{"compound": "C10H10AgClN4O4Se", "space_group": "P2_12_12, no. 18", "method": "ML-r2SCAN+rVV10", "electron m* (∥ c) [m_0]": 8}